{"compound": "MnTeS", "space_group": "F-43m, no. 216", "method": "ML-r²SCAN", "C44 [GPa]": 20}
{"compound": "InZn6Au12", "space_group": "R-3, no. 148", "method": "ML-r²SCAN", "C44 [GPa]": 21}